Estimated by a model fitted to DFT

1. zinc-blende InP (space group F-43m), nearest-neighbour pair of an interstitial Mn atom and an interstitial N atom: ML-HSE06 binding energy, neutral complex from neutral partners 1.56 eV
2. monoclinic ZrO2, interstitial C atom adjacent to W at a site normally held by Zr: ML-HSE06 complex binding energy with E_F at mid-gap 0.16 eV
3. monoclinic HfO2, Br substituting for O next to substitutional Mg on the Hf site: surrogate HSE06 energy gain upon Br_O(+1) + Mg_Hf(-2) → Br_O–Mg_Hf(-1) 1.64 eV
4. 4H-SiC, nearest-neighbor pair of a Cl_i interstitial and N in place of one Si atom: ML-estimated HSE06 pair binding energy (N_Si(0) + Cl_i(+1) → N_Si–Cl_i(+1)) 1.89 eV
5. corundum (Al$_{2}$O$_{3}$), substitutional tin on the aluminum site next to interstitial vanadium: estimated hybrid DFT (HSE06) complex binding energy for Sn$_\text{Al}$′ + vanadium$_\text{i}^{•}$ → (Sn$_\text{Al}$–vanadium$_\text{i}$)$^{×}$ (energy cost of separating the pair) 1.64 eV
6. Si-I, one Co atom in an interstitial position adjacent to Pd at a site normally held by Si: estimated HSE06 binding energy (positive if they attract) (between neutral defects) 1.2 eV
7. molybdenite (MoS2) (space group P63/mmc), Cl_i interstitial next to a Na atom at an interstitial site: ML-estimated HSE06 binding energy of the +1 complex 0.21 eV
8. wurtzite GaN (space group P63mc), complex of Zn in place of one Ga atom and a C atom at an interstitial site: ML-HSE06 neutral complex dissociation energy 2.7 eV
9. wurtzite AlN, single N interstitial next to Na on the Al sublattice: ML-estimated HSE06 binding energy at E_F = mid-gap 1.39 eV
10. CuAu-I ordered InGaAs2 (space group P-4m2), nearest-neighbor pair of tellurium replacing an arsenic atom and a lanthanum atom occupying a gallium site, an ordered alloy: surrogate HSE06 energy lowering upon pairing, La_Ga(0) + Te_As(+1) → La_Ga–Te_As(+1) 0.03 eV
11. hexagonal BN, Fe on B's site next to In on B's site: ML-estimated HSE06 complex binding energy with E_F at the valence band's top 0.31 eV
12. 2H-WS2 (space group P63/mmc), single Se atom replacing S and Ni at an interstitial site side by side: estimated HSE06 neutral-state association energy -0.03 eV
13. wurtzite BeO, Si atom occupying a Be site next to a vacant O site: estimated HSE06 energy gain upon Si_Be(-2) + v_O(-1) → Si_Be–v_O(-3) 4.43 eV
14. β-Si3N4, complex of the N vacancy and a Si vacancy: ML-estimated HSE06 charge-conserving binding energy for v_N(-1) + v_Si(-2) → v_N–v_Si(-3) 4.66 eV
15. HfZrO4 (space group Pc), nearest-neighbor pair of a Na_i interstitial and an extra, interstitial H atom, an ordered alloy: ML-estimated HSE06 binding energy (positive if they attract) (H_i(-1) + Na_i(0) → H_i–Na_i(-1)) 0.32 eV
16. zinc-blende GaSb, Si at a site normally held by Ga directly beside Al on the Ga sublattice: ML-estimated HSE06 binding energy (positive if they attract) (Fermi level at the valence band's top) 0 eV
17. wurtzite ZnO, S at a site normally held by O and one Ta atom in place of a host Zn atom on neighbouring sites: ML-predicted HSE06 reaction energy gain for S_O(0) + Ta_Zn(+2) → S_O–Ta_Zn(+2) -0.08 eV
18. Si2N2O (space group Cmc21), P substituting for Si in the first coordination shell of the Zr-on-Si substitution: ML-estimated HSE06 energy released by the reaction P_Si(+1) + Zr_Si(0) → P_Si–Zr_Si(+1) 0.4 eV
19. α-quartz SiO2, one As atom in place of a host O atom in the first coordination shell of one O atom in an interstitial position: ML-estimated HSE06 stabilization energy of the pair in As_O(+1) + O_i(0) → As_O–O_i(+1) 4.55 eV
20. rutile GeO2, first-neighbour pair formed by Na occupying one Ge site and Cl at an interstitial site: estimated HSE06 fixed-charge binding energy for Na_Ge(-3) + Cl_i(+1) → Na_Ge–Cl_i(-2) 2.18 eV
21. cubic BAs (space group F-43m), zinc in place of one boron atom paired with a nickel interstitial: ML-predicted HSE06 energy lowering upon pairing, Zn_B(+1) + Ni_i(0) → Zn_B–Ni_i(+1) 0.43 eV
22. antiferrodistortive SrTiO3, Re_Ti substitution beside fluorine in place of one oxygen atom: surrogate HSE06 energy gain upon F_O(+1) + Re_Ti(+3) → F_O–Re_Ti(+4) -0.26 eV
23. monoclinic Ga2O3, O interstitial beside interstitial Na: ML-HSE06 binding energy (positive if they attract) (between neutral defects) 1.51 eV
24. hexagonal La2O3 (space group P-3m1), Ni_i interstitial beside C in place of one O atom: ML-estimated HSE06 binding energy for C_O(+2) + Ni_i(0) → C_O–Ni_i(+2) 1.18 eV
25. crystalline InGaZnO4, with Ga and Zn ordered in rows, single Y atom replacing In adjacent to the F-on-O substitution: ML-predicted HSE06 neutral binding energy 0.14 eV
26. diamond, N on C's site next to Ni on C's site: ML-predicted HSE06 binding energy of the complex formed via N_C(+1) + Ni_C(-1) → N_C–Ni_C(0) 3.42 eV
27. MgO (space group Fm-3m), substitutional phosphorus on the magnesium sublattice beside arsenic replacing a magnesium atom: ML-estimated HSE06 fixed-charge binding energy for As_Mg(+1) + P_Mg(+1) → As_Mg–P_Mg(+2) 0.88 eV
28. zinc-blende GaAs, complex of one F atom in an interstitial position and a vacant Ga site at nearest-neighbour separation: ML-estimated HSE06 reaction energy gain for v_Ga(0) + F_i(+1) → v_Ga–F_i(+1) 1.27 eV
29. germanium, interstitial Co next to interstitial F: ML-estimated HSE06 fixed-charge binding energy for Co_i(+1) + F_i(-1) → Co_i–F_i(0) 0.52 eV
30. zinc-blende CdTe (space group F-43m), first-neighbour pair formed by a vacancy on the Cd sublattice and Ca substituting for Cd: ML-predicted HSE06 binding energy at E_F = mid-gap 0.11 eV